Surrogate-model predictions

Q: What does ML-r2SCAN+rVV10 give for the cubic LaMg3(100)/cubic LuS(100) interface?
A: The work of separation is 1.36 J/m².

Q: What does ML-r2SCAN+rVV10 give for Fm-3m ThN(111) on I41/amd TiO2(101) (remark: this method failed a lab check: work of separation)?
A: The work of separation is 2.9 J/m².

Q: What does ML-r2SCAN+rVV10 give for Fm-3m PaN(111) on Pnma Ni2Si(001)?
A: The work of separation is 4.09 J/m².

Q: What does ML-r2SCAN+rVV10 give for Ibam V6Si5(010) on Pm-3m LaPb3(100)?
A: The work of separation is 2.04 J/m².

Q: What does ML-r2SCAN+rVV10 give for P63mc PbI2(0001) on Fd-3m Si(110)?
A: The work of separation is 0.25 J/m².

Q: What does ML-r2SCAN+rVV10 give for the orthorhombic Ru5Si3(010)/rhombohedral Sb2TeSe2(0001) interface (remark: this method failed a lab check: work of separation)?
A: The work of separation is 1.28 J/m².

Q: What does ML-r2SCAN+rVV10 give for the hexagonal LaCu2(0001)/trigonal Tm2O2S(0001) interface (remark: this method failed a lab check: work of separation)?
A: The work of separation is 1.83 J/m².

Q: What does ML-r2SCAN+rVV10 give for the tetragonal Cu2ZnGeTe4(001)/orthorhombic KAuO2(010) interface?
A: The work of separation is 0.48 J/m².

Q: What does ML-r2SCAN+rVV10 give for the orthorhombic Ru2Si(001)/trigonal SrZn2P2(10-11) interface (remark: this method failed a lab check: work of separation)?
A: The work of separation is 1.61 J/m².

Q: What does ML-r2SCAN+rVV10 give for Imm2 Cu2GeTe3(101) on Fd-3m LiGa(111)?
A: The work of separation is 1.42 J/m².

Task: estimate the ML-r2SCAN+rVV10 result for Pnma PdGe(011) on P63/mmc Mg(0001).
Answer: work of separation 1.73 J/m²

Task: estimate the ML-r2SCAN+rVV10 result for the orthorhombic CaAg(010)/rhombohedral CaCO3(21-34) interface (remark: this method failed a lab check: work of separation).
Answer: work of separation 1.08 J/m²

Q: What does ML-r2SCAN+rVV10 give for R-3 MgTiO3(01-12) on Fd-3m Si(110)?
A: The work of separation is 1.59 J/m².

Q: What does ML-r2SCAN+rVV10 give for the tetragonal Zr2Si(101)/orthorhombic AlInN2(010) [wurtzite (10-10)] interface (remark: this method failed a lab check: work of separation)?
A: The work of separation is 2.97 J/m².

Task: estimate the ML-r2SCAN+rVV10 result for the hexagonal ScB2(11-20)/tetragonal ZrSiSe(001) interface.
Answer: work of separation 1.1 J/m²

Q: What does ML-r2SCAN+rVV10 give for the cubic Th(111)/cubic PrB6(111) interface?
A: The work of separation is 2.44 J/m².

Q: What does ML-r2SCAN+rVV10 give for the tetragonal HfSiS(001)/hexagonal AuSn(10-10) interface?
A: The work of separation is 0.5 J/m².

Q: What does ML-r2SCAN+rVV10 give for the tetragonal FePd(001)/cubic ScPt3(100) interface?
A: The work of separation is 4.88 J/m².

Q: What does ML-r2SCAN+rVV10 give for I4/mcm W2B(101) on Pnma PtSi(011)?
A: The work of separation is 4.11 J/m².

Task: estimate the ML-r2SCAN+rVV10 result for the tetragonal RbAgO(110)/rhombohedral KSmS2(0001) interface.
Answer: work of separation 0.36 J/m²

Task: estimate the ML-r2SCAN+rVV10 result for the hexagonal Hf(0001)/orthorhombic PtGe(001) interface.
Answer: work of separation 3.76 J/m²

Task: estimate the ML-r2SCAN+rVV10 result for the cubic Cu(111)/trigonal SrGeTeO6(11-22) interface (remark: this method failed a lab check: work of separation).
Answer: work of separation 1.33 J/m²

Q: What does ML-r2SCAN+rVV10 give for Ni(111) on B-ended AlB2(0001) (aluminium diboride structure) (remark: this method has passed no lab check, and failed one on pairs that react)?
A: The work of separation is 4.28 J/m².

Task: estimate the ML-r2SCAN+rVV10 result for the cubic ScPd3(100)/cubic HfW2(111) interface.
Answer: work of separation 4.75 J/m²

Q: What does ML-r2SCAN+rVV10 give for the cubic CdF2(111)/cubic ZnS(110) interface?
A: The work of separation is 0.46 J/m².

Q: What does ML-r2SCAN+rVV10 give for the cubic Rh2P(111)/trigonal Ti3O(0001) interface?
A: The work of separation is 4.47 J/m².

Q: What does ML-r2SCAN+rVV10 give for Im-3m Ir3Ge7(110) on Pm-3m BaSnO3(100) (remark: this method failed a lab check: work of separation)?
A: The work of separation is 1.43 J/m².

Q: What does ML-r2SCAN+rVV10 give for the tetragonal TiGa3(112)/tetragonal Ni2B(211) interface?
A: The work of separation is 3.53 J/m².

Task: estimate the ML-r2SCAN+rVV10 result for P-6m2 MoP(0001) on Cmce CoGe2(201).
Answer: work of separation 4.35 J/m²

Q: What does ML-r2SCAN+rVV10 give for the hexagonal Ru(10-11)/trigonal Ta2C(01-11) interface?
A: The work of separation is 5.03 J/m².

Q: What does ML-r2SCAN+rVV10 give for the cubic LaPt2(100)/cubic Rh(111) interface?
A: The work of separation is 3.38 J/m².

Q: What does ML-r2SCAN+rVV10 give for the rhombohedral PdCoO2(0001)/monoclinic ZnAs2(100) interface (remark: this method failed a lab check: work of separation)?
A: The work of separation is 2.58 J/m².